| Compound | Symmetry | Theory | Fermi-level density of states g(EF) in the presence of SOC [per eV per atom] |
|---|---|---|---|
| TaNi2Cu | Fm-3m | ML-DFT-r2SCAN | 0.616 |